Machine-learning estimates, not calculations

estimated HSE06 gives the Al_C-Al_Si complex in zinc-blende SiC a binding energy (positive if they attract) (Fermi level at the conduction band's bottom) of -0.61 eV.
estimated HSE06 gives the Ni_Si substitutional defect as a nearest neighbour of substitutional Ga on the Si site in sinoite (Si2N2O) (remark: shallow levels aren't counted) an energy of the -2/-3 transition above the valence band top of 3.79 eV.
ML-HSE06 predicts that the -1 state of substitutional Nb on the Ga sublattice diffusing with a Ga vacancy in GaP in F-43m (zinc-blende) has a migration barrier of 2.25 eV.
surrogate HSE06 gives As on Ga's site next to Be on Ga's site in wurtzite GaN a Fermi-level-dependent binding energy at the valence band's top of 0.63 eV.
ML-HSE06 gives Sn substituting for Al next to Zr in place of one Al atom in wurtzite AlN in P63mc a neutral-state association energy of 1.44 eV.
estimated HSE06 gives a nearest-neighbor pair of substitutional phosphorus on the lanthanum sublattice and iodine on the oxygen site in hexagonal La2O3 (remark: shallow levels aren't counted) a ε(+5/+3) referenced to the valence band edge of 0.69 eV.
surrogate HSE06 gives interstitial C beside a vacant Ge site in SiGe, ordered as zinc blende (the real alloy is random) a binding energy with pair and constituents neutral of 3.12 eV.
estimated DFT-HSE06 predicts that interstitial vanadium adjacent to interstitial Be in α-quartz silica has a binding energy Eb (Be_{i}•• + vanadium_{i}•• -> (Be_{i}-vanadium_{i})••••, positive if bound) of -2.33 eV.